Estimates from a network trained on simulations for real and hypothetical materials:

We ran ML-r2SCAN with HSE06's shift on amorphous Si-Al-La-O (cation ratio Si:Al:La = 40:35:25) (remark: a learned potential made the glass; this method failed a lab check) and found that its predicted Tauc optical gap is 6.47 eV.
We ran an ML model of a dielectric-dependent hybrid+SOC on the β-AlGaO$_3$/β-Ga$_2$O$_3$ heterojunction on a ($\bar{2}$01) β-Al$_{0.5}$In$_{0.5}$GaO$_3$ substrate (remark: this method failed a lab check) and found that its barrier height for electrons going from β-AlGaO$_3$ to β-Ga$_2$O$_3$ is -0.80 eV.